amorphous Al45Ta34La21 oxide by an ML model of a learned potential => mass density 5.79 g cm⁻³
a-Se0.43S0.28Ge0.15As0.14 by an ML model of a learned potential => mass density 3.47 g cm⁻³
amorphous silicon tantalum oxynitride (Ta/(Si+Ta) = 0.12, N/(N+O) = 0.19) by an ML model of a learned potential => mass density 3.07 g cm⁻³
a-S0.63Si0.19Sb0.18 by an ML model of a learned potential => mass density 2.61 g cm⁻³